Properties predicted by machine learning for possibly hypothetical materials (not first-principles results):

Within ML-r2SCAN, In<sub>3</sub>Ag<sub>7</sub> (C2/m, no. 12) is found to have an incompressibility K of 87 GPa.
Within ML-r2SCAN+U, Co<sub>3</sub>Ni<sub>2</sub>Se<sub>8</sub> (P4mm, no. 99) is found to have an incompressibility K of 79 GPa.
Within ML-r2SCAN, Y3IrAl3 (C2/m) is found to have an incompressibility K of 78 GPa.
Within ML-r2SCAN, GaMg<sub>2</sub>Ca (P6<sub>3</sub>cm, no. 185) is found to have an incompressibility K of 39 GPa.
Ca2LaSbN (P4/mmm) was studied in ML-r2SCAN, where its incompressibility K equals 67 GPa.
Within ML-r2SCAN, Nb3Ni2Zn (Fd-3m) is found to have an incompressibility K of 187 GPa.
Within ML-r2SCAN, NiTa<sub>4</sub>P (I422, no. 97) is found to have an incompressibility K of 245 GPa.
LaDyAl9Zn5Ni2 (P4/nmm) was studied in ML-r2SCAN, where its incompressibility K equals 96 GPa.
Within ML-r2SCAN+rVV10, seleninyl difluoride (P2<sub>1</sub>, no. 4) is found to have an incompressibility K of 16 GPa.
AuCuRhSc (Pmmm, no. 47) was studied in ML-r2SCAN, where its incompressibility K equals 162 GPa.
Within ML-r2SCAN+rVV10, Sr<sub>4</sub>PSe<sub>2</sub> (Cmcm, no. 63) is found to have an incompressibility K of 40 GPa.
Ni<sub>6</sub>SrGe<sub>4</sub> (P-6m2, no. 187) was studied in ML-r2SCAN, where its incompressibility K equals 144 GPa.